Q: What does ML-r2SCAN meta-GGA give for Ir2ZrGa [I4/mmm, #139]?
A: The ΔHf is -0.84 eV per atom.

Task: estimate the ML-r2SCAN meta-GGA result for Zr3Au3In2Mo [Amm2, #38].
Answer: ΔHf -0.43 eV per atom

Task: estimate the ML-r2SCAN meta-GGA result for FeRh12Ir3 [P4/mmm, #123].
Answer: ΔHf -0.03 eV per atom

Task: estimate the ML-r2SCAN meta-GGA result for Hf2Np2PS5 [Fmm2, #42].
Answer: ΔHf -1.79 eV per atom

Task: estimate the ML-r2SCAN meta-GGA result for Sr2Pt4AgSb3 [P31m, #157].
Answer: ΔHf -0.75 eV per atom

Q: What does ML-r2SCAN+rVV10 give for Tl3Ta2O6 [P63/mcm]?
A: The ΔHf is -2.15 eV per atom.

Task: estimate the ML-r2SCAN meta-GGA result for Ce2Rh2Zn [P4/mbm].
Answer: ΔHf -0.70 eV per atom

Q: What does ML-r2SCAN+rVV10 give for CsNTeF2 [Cmcm, #63]?
A: The ΔHf is -1.59 eV per atom.

Task: estimate the ML-r2SCAN meta-GGA result for Sr2TmBiO6 [P21/c, #14].
Answer: ΔHf -2.72 eV per atom

Task: estimate the ML-r2SCAN meta-GGA result for Hf3C2Sb2 [R-3m, #166].
Answer: ΔHf -0.77 eV per atom

Q: What does ML-r2SCAN+rVV10 give for RbNd12Te14 [Pmm2, #25]?
A: The ΔHf is -1.70 eV per atom.

Task: estimate the ML-r2SCAN meta-GGA result for Sr5Mg18N13 [P-62m, #189].
Answer: ΔHf -0.78 eV per atom

Task: estimate the ML-r2SCAN meta-GGA result for Sr2Zn4Ge3Si [P-4m2, #115].
Answer: ΔHf -0.38 eV per atom

Q: What does ML-HSE06 hybrid DFT give for CaNbO2N [Pmc21]?
A: The ΔHf is -2.35 eV per atom.

Q: What does ML-r2SCAN meta-GGA give for Sc4Pd3Ge16 [P4/mmm]?
A: The ΔHf is -0.29 eV per atom.

Q: What does ML-r2SCAN meta-GGA give for Y2Si2Bi [P4/mbm]?
A: The ΔHf is -0.68 eV per atom.